Estimates for ideal, clean interfaces

double perovskite Ca3WO6(10-1) deposited on tetragonal BaO2(001)
functional: ML-estimated r2SCAN+rVV10
work of separation: 0.8 J/m²

cubic PtAl(110) deposited on orthorhombic ScAlO3(100)
functional: ML-estimated r2SCAN+rVV10
remark: this method failed a lab check: work of separation
work of separation: 2.1 J/m²

SiO2(110) (I-42d) deposited on trigonal MgI2(0001)
functional: ML-estimated r2SCAN+rVV10
work of separation: 0.2 J/m²

P6/mmm YB2(10-11) on Fm-3m CaF2(110)
functional: ML-estimated r2SCAN+rVV10
remark: this method failed a lab check: work of separation
work of separation: 1 J/m²

tetragonal WSi2(101) deposited on orthorhombic ZnGeN2(100)
functional: ML-estimated r2SCAN+rVV10
remark: this method failed a lab check: work of separation
work of separation: 2.4 J/m²

Pm-3m LuMg(100) on Fm-3m Rh(110)
functional: ML-estimated r2SCAN+rVV10
work of separation: 5 J/m²

Pm-3m NbIr3(111) on Fm-3m Co(111)
functional: ML-estimated r2SCAN+rVV10
work of separation: 4.6 J/m²

tetragonal MoO2(101) deposited on orthorhombic CsS(011)
functional: ML-estimated r2SCAN+rVV10
remark: this method failed a lab check: work of separation
work of separation: 0.5 J/m²

rhombohedral PdCoO2(0001) deposited on trigonal Ti2O(0001)
functional: ML-estimated r2SCAN+rVV10
work of separation: 7.4 J/m²

cubic V3Sn(100) deposited on CdI2-type PdTe2(0001)
functional: ML-estimated r2SCAN+rVV10
work of separation: 2.4 J/m²

P4/mmm FePt(001) on Fm-3m Pb(100)
functional: ML-estimated r2SCAN+rVV10
work of separation: 2.3 J/m²

orthorhombic Ru5Si3(010) deposited on marcasite-type NiSb2(010)
functional: ML-estimated r2SCAN+rVV10
work of separation: 3.1 J/m²

Pnnm NiSb2(101) on Fm-3m Cu(100)
functional: ML-estimated r2SCAN+rVV10
work of separation: 2 J/m²

hexagonal AuSn(0001) deposited on B32 LiGa(111)
functional: ML-estimated r2SCAN+rVV10
work of separation: 2.3 J/m²

face-centered cubic Pd(100) deposited on tetragonal TaAs(101)
functional: ML-estimated r2SCAN+rVV10
work of separation: 3.9 J/m²

interface between Rh(001) and Zr-terminated ZrB2(0001)
functional: ML-estimated r2SCAN+rVV10
remark: this method has passed no lab check, and failed one on pairs that react
work of separation: 6.3 J/m²